- amorphous Y75Al17Hf8 oxide: ML-r²SCAN+rVV10 (remark: a learned potential made the glass) mass density 5.26 g/cm^3
- a-ZrBON (22.9 at.% Zr, 19.5 at.% B, 22.4 at.% O and 35.1 at.% N): ML-r²SCAN+rVV10 (remark: a learned potential made the glass) mass density 4.47 g/cm^3
- amorphous Ta66Pb25Al9 oxide: ML-r²SCAN+rVV10 (remark: a learned potential made the glass) mass density 7.54 g/cm^3
- amorphous B42Ca21Al20Zn17 oxide: ML-r²SCAN+rVV10 (remark: a learned potential made the glass) mass density 3.04 g/cm^3
- a-Si-Sb-Te (36 at.% Sb and 12 at.% Te, balance Si): ML-r²SCAN+rVV10 (remark: a learned potential made the glass) mass density 4.56 g/cm^3
- a-CaSiON (21.6 at.% Ca, 21.6 at.% Si, 40.9 at.% O and 15.9 at.% N): ML-r²SCAN+rVV10 (remark: a learned potential made the glass) mass density 2.90 g/cm^3
- a-Ga-La-O (cation ratio Ga:La = 67:33): ML-r²SCAN+rVV10 (remark: a learned potential made the glass) mass density 5.56 g/cm^3
- amorphous In84La16 oxide: ML-r²SCAN+rVV10 (remark: a learned potential made the glass) mass density 6.74 g/cm^3